Estimated by a model fitted to DFT

* hexagonal La₂O₃, nearest-neighbor Al_La–Sc_La pair: ML-HSE06 (remark: shallow levels aren't counted) (1+/0) thermodynamic transition level above the valence band edge 0.67 eV
* MgO (Fm-3m), As on Mg's site next to interstitial Cl: ML-HSE06 (remark: shallow levels aren't counted) (1−/2−) thermodynamic transition level above the valence band edge 5.38 eV
* alpha-Al₂O₃ (R3̄c), nearest-neighbor B_Al–Cl_O pair: ML-predicted HSE06 (remark: shallow levels aren't counted) (3+/2+) thermodynamic transition level above the valence band edge 0.07 eV
* β-Si₃N₄, nearest-neighbor As_Si–Mg_Si pair: ML-HSE06 (remark: shallow levels aren't counted) (0/1−) thermodynamic transition level above the valence band edge 0.87 eV
* anatase TiO₂, nearest-neighbor C_O–Fe_Ti pair: ML-predicted HSE06 (remark: shallow levels aren't counted) (0/1−) thermodynamic transition level above the valence band edge 3.53 eV
* HfO2 (Pca21), In on Hf's site next to interstitial N: ML-HSE06 (remark: shallow levels aren't counted) (2+/1+) thermodynamic transition level above the valence band edge 1.48 eV
* 4H-SiC (P6₃mc), nearest-neighbor Sc_Si–Cuᵢ pair: surrogate HSE06 (remark: shallow levels aren't counted) (1+/0) thermodynamic transition level above the valence band edge 0.19 eV
* β-Ga₂O₃ (C2/m), defect pair of a Ti dopant on a Ga site and vanadium at an interstitial site: ML-estimated HSE06 (remark: shallow levels aren't counted) (1+/0) thermodynamic transition level above the valence band edge 3.85 eV